At the ML-DFT-r2SCAN level, Sr in Pt at 600 K shows a ΔG_seg at grain boundaries of -1.50 eV.
At the ML-DFT-r2SCAN level, S in hcp Co at 900 K shows a ΔG_seg at grain boundaries of -0.92 eV.
According to ML-DFT-r2SCAN, As in Ru at 650 K has a ΔG_seg at grain boundaries of -0.95 eV.
According to ML-DFT-r2SCAN, the Ta(Rh) alloy at 500 K has a ΔG_seg at grain boundaries of -0.61 eV.